A fitted model's guesses for real and hypothetical materials:

ML-r²SCAN gives rhombohedral W₂BeCN₂ [R3m] a bulk modulus of 337 GPa.
ML-r²SCAN gives a neutral missing yttrium atom (v_Y) in tetragonal BiAu₂Y₂ [P4₂/mnm] (under yttrium-rich conditions) a formation energy of 2.9 eV.
ML-HSE06 on a learned potential's paths predicts that S migration by the interstitial mechanism in RbRhS2 [R-3m] (path: the easiest) has a migration barrier of 0.6 eV.
ML-r²SCAN+rVV10 with HSE06 band edges predicts that a film of Pm-3m NbRh₃ (110) on P6₃/mmc SrCuAs (11-20) (remark: this method failed a lab check) has an electron barrier of 0.5 eV.
ML-HSE predicts that Ag2Ti2Se3S [P21/m] has a predicted band gap of 0.6 eV.
ML-r²SCAN+rVV10 gives rhombohedral TlNaB₂Br₈ (11-23) [R-3] (from the bulk band edges) an ionization potential of 7.1 eV.
ML-r²SCAN+rVV10 gives monoclinic C₁₁H₁₆Ag₄Br₄N₄ [P2/c] an electron effective mass of 1.3 m_e.
an ML model of a dielectric-dependent hybrid with spin–orbit coupling gives the β-AlGaO₃/β-AlIn₀.₅Ga₀.₅O₃ interface, pseudomorphic on β-Ga₂O₃(001) (remark: this method failed a lab check) a hole barrier from the first layer into the second of -0.2 eV.
ML-r²SCAN+rVV10 predicts that Fddd RuAl₂ (111) on a P4/nmm SrHBr (001) substrate (remark: this method failed a lab check) has a work of separation of 0.3 J/m².
ML-r²SCAN predicts that trigonal ZnNiZr₂Si₂ [P3] has a bulk modulus of 150 GPa.
ML-r²SCAN and r²SCAN+rVV10 predicts that Cu2MoSe4 [I-42m] has a static dielectric constant of 9.
ML-r²SCAN predicts that tetragonal Ru₆Mn₂Ta₃ScGe₄ [P4/mmm] has a shear modulus of 112 GPa.
ML-r²SCAN gives Ni₃₀Co₂₆Fe₂₃La₂₁ glass (at.%) (remark: a learned potential made the glass; the modulus is about 15% above a fully relaxed glass's) a Young's modulus of 72 GPa.
ML-HSE06 on a learned potential's paths gives migration of the manganese vacancy in α-manganese(II) orthosilicate (ion charge: 2, path: the easiest) a migration barrier of 0.8 eV.
ML-r²SCAN+rVV10 gives Fd-3m HfMo2(110) on P42/mnm SnO2(110) (remark: this method failed a lab check) a work of separation of 3.7 J/m².
an ML model of the study of a defect (r²SCAN, against HSE06's band edges) gives interstitial B in Li4BeSi2HgS8 [P21] (remark: further charges may be stable) a defect's formation energy in mid-gap, under the growth that favours it of 2.9 eV.